Surrogate-model predictions

crystal, case, method, energy barrier for diffusion (excluding formation) [eV]
HfO2, "+2 state of Pd atom at an interstitial site, polar orthorhombic", ML-estimated HSE06, 2.33